ML estimates for known or invented materials (not calculations):

dysprosium nickel borocarbide [I4/mmm, no. 139] | ML-r²SCAN | formation energy per atom -0.6 eV per atom
CaZr₂F₁₀ [C2/c, no. 15], (101̄) surface, from the bulk band edges | ML-HSE | IP 11.1 eV
CuNiS₂ [I4̄2d, no. 122], Cuᵢ migration, path: the easiest | ML-r2SCAN on a learned potential's paths | activation barrier for hopping 0.2 eV
N3C17 [R-3], (21-31) surface | ML-r²SCAN | work function Φ 4.8 eV
ordered Ba₀.₂₅Sr₀.₇₅F₂ [Pm3̄m, no. 221], Se_F center | ML-HSE (remark: further charges may be stable) | ε(+/0) − E_v 3.5 eV
PtCuO3 [P21/m] | ML-r2SCAN+rVV10 | shear modulus 53 GPa
Y₃Au₂Zn₉ [Immm, no. 71] | ML-r²SCAN | electrical resistivity at 300 K 36 μΩ-cm
1L zirconium trisulfide on a vanadium disulfide electrode | ML-r2SCAN+rVV10 with HSE06 band edges (remark: this method failed a lab check) | Φ_Bn 0.9 eV